Estimated by a model fitted to DFT

estimated r²SCAN+rVV10 predicts that the LaZn(110)/hexagonal C(0001) interface has an ideal work of separation of 0.87 J/m2.